Machine-learning estimates for possibly hypothetical materials (not calculations).

Compound & Symmetry & Functional & Hole mass [m_e] \\
\hline
rhombohedral lithium nitride (LiN3) & R-3m & ML-DFT (r2SCAN) & 2.07 \\